Q: What does ML-r²SCAN give for Lu2O11C12 (P-3)?
A: The cohesive energy is 6.4 eV/atom.

Task: estimate the ML-r²SCAN+rVV10 result for ScNpMg2Se2 (P-3, No. 147).
Answer: cohesive energy 4.1 eV/atom

Task: estimate the ML-r²SCAN result for La2Si3Ge3RuRh (Imm2, No. 44).
Answer: cohesive energy 5.3 eV/atom

Q: What does ML-r²SCAN+rVV10 give for Hg3PbAg8Si4Te8Se8 (C2, No. 5)?
A: The cohesive energy is 3.1 eV/atom.

Task: estimate the ML-r²SCAN+rVV10 result for Ni3TaS2 (R3m).
Answer: cohesive energy 5.4 eV/atom

Task: estimate the ML-r²SCAN result for Pa4BaO10 (I4/mmm, No. 139).
Answer: cohesive energy 7.5 eV/atom

Q: What does ML-r²SCAN give for TiAsCu (Imma)?
A: The cohesive energy is 4.3 eV/atom.

Q: What does ML-r²SCAN give for SnTi3Na2K6O12 (P1, No. 1)?
A: The cohesive energy is 4.9 eV/atom.